Compound	Space group	Theory	Reflectance (550 nm) [%]
YNi<sub>2</sub>Au<sub>3</sub>	P6/mmm	ML-DFT-r2SCAN	56.3